Estimates from a network trained on simulations:

SnVO4 (space group R-3c) was studied in ML-r2SCAN+U+rVV10, where its heat of formation equals -2.16 eV atom⁻¹. Within ML-HSE06 + SOC, the In₀.₅₆₂₅Ga₀.₄₃₇₅As₀.₈₁₂₅Sb₀.₁₈₇₅/InP heterojunction, strained to InP (001) (remark: this method failed a lab check) is found to have a valence band offset of In₀.₅₆₂₅Ga₀.₄₃₇₅As₀.₈₁₂₅Sb₀.₁₈₇₅ with respect to InP of 0.71 eV. Within ML-r2SCAN+rVV10, the (010) surface of LaSi2O (space group Pnna) is found to have a workfunction of 3.42 eV. amorphous La75Sc18Zr7 oxide was studied in ML-r2SCAN+rVV10 (remark: a learned potential made the glass), where its volumetric mass density equals 5.88 g cm⁻³. Within ML-r2SCAN with HSE06's shift, 79.5TeO₂-12.7Ta₂O₅-7.8Al₂O₃ glass (mol%) (remark: a learned potential made the glass; this method failed a lab check) is found to have an estimated E_g (Tauc) of 3.79 eV. La₃S₄ (space group I4̄3d, #220) was studied in ML-r2SCAN, where its estimated electronic band gap equals 0.00 eV. Within ML-r2SCAN+rVV10, Co(111) (Fm3̄m) on top of LaRu₂(110) (Fd3̄m), fit 4 (remark: this method failed a lab check) is found to have a work of separation W_sep of 3.69 J/m². Within ML-r2SCAN+rVV10 with HSE06 band edges, monolayer MoSe2 on Ag(111) (remark: this method failed a lab check) is found to have a φ_Bn of 0.46 eV. Cs₂Hg₃TaF₁₂ (space group R3̄m, #166) was studied in ML-r2SCAN, where its plasma frequency ω_p equals 1.39 eV. HgBePoO₄ (space group I4̄, #82) was studied in ML-r2SCAN, where its elastic shear modulus equals 35.9 GPa. RbSc₂NbN₆ (space group R3̄, #148) was studied in ML-PBE0, where its estimated electronic band gap equals 3.29 eV. Within ML-r2SCAN, the Zn₄GaAl₅Se₁₂ (011) surface (space group P1, #1) is found to have a surface formation energy of 0.44 J/m². Within ML-r2SCAN, AgGaS2 (space group I-42d) is found to have an ion-clamped dielectric constant (r²SCAN) of 6.26. Ca6PuThNi6O16 (space group Fm-3m) was studied in ML-r2SCAN, where its estimated electronic band gap equals 1.11 eV. the La₃Zn₄Pd₂ (210) surface (space group Pnma, #62) was studied in ML-r2SCAN, where its NH₃ adsorption energy using the regularized-restored SCAN (r²SCAN) functional equals -0.88 eV. Within ML-r2SCAN with HSE06's shift, 56.6SiO₂-25.8La₂O₃-17.6ZrO₂ glass (mol%) (remark: a learned potential made the glass; this method failed a lab check) is found to have an estimated E_g (Tauc) of 5.85 eV. the NdScSi (103) surface (space group I4/mmm, #139) was studied in ML-RPBE, where its RPBE adsorption energy of OH equals -2.32 eV. As₂₉In₂₂Se₄₉ glass was studied in ML-r2SCAN with HSE06's shift (remark: a learned potential made the glass; this method failed a lab check), where its estimated E_g (Tauc) equals 1.26 eV. Within ML-r2SCAN, La₂TaO₄Cl₃ (space group Pmmn, #59) is found to have a bulk modulus B of 75 GPa. the KTa₀.₂₅Nb₀.₇₅O₃/Ba₀.₅Sr₀.₅Hf₀.₂₅Ti₀.₇₅O₃ heterojunction, strained to NdGaO₃ (001) was studied in an ML model of a dielectric-dependent hybrid + SOC (remark: this method failed a lab check), where its conduction band offset of Ba₀.₅Sr₀.₅Hf₀.₂₅Ti₀.₇₅O₃ with respect to KTa₀.₂₅Nb₀.₇₅O₃ equals 0.63 eV. Within ML-r2SCAN, a dilute Nb solute in Pt (space group Fm-3m) is found to have a ΔH_sol (elemental solute reference) of -3.55 eV. 69ZnO-19GeO₂-12WO₃ glass (mol%) was studied in ML-r2SCAN (remark: a learned potential made the glass), where its DC dielectric constant equals 12.3. Within ML-r2SCAN+U, Lu4Cu4O9 (space group P21/m) is found to have an estimated electronic band gap of 0.97 eV. Within ML-r2SCANh, LaCuTe₂ (space group P2₁/c, #14) is found to have an estimated electronic band gap of 1.32 eV. KGa(CO3)2 (space group R-3) was studied in ML-r2SCAN, quasi-harmonic to first order, where its α_V/3 at 300 K (r2SCAN) equals 13.5 ppm/°C. Within ML-r2SCAN, LaCuCa2 (space group R3m) is found to have a bulk modulus B of 24.4 GPa. Vanadium at the tin position in Cu₂SnSiS₄ (space group Pmn2₁, #31) was studied in ML-DD-RSH-CAM (remark: further charges may be stable), where its acceptor level (0/-) above E_v equals 1.81 eV. Within ML-r2SCAN, CrNiPdPt (space group I4̄m2, #119) is found to have a heat of formation of -0.18 eV atom⁻¹. La₃Sc₇Cu₉H₈Pd₃ (space group P1, #1) was studied in ML-PBEsol, where its bulk resistivity at room temperature equals 79 uOhm cm. Within ML-r2SCAN with HSE06 band edges, Ca₂N/Ge(100) (remark: this method failed a lab check) is found to have a φ_Bn of 0.41 eV. NdScO₃(001) (Pnma) on top of CaSnO₃(010) (Pnma) was studied in ML-r2SCAN+rVV10 (remark: this method failed a lab check), where its work of separation W_sep equals 2.69 J/m². Within ML-r2SCAN, Y2Ga2NiIr7 (space group P4/m) is found to have a heat of formation of -0.55 eV atom⁻¹.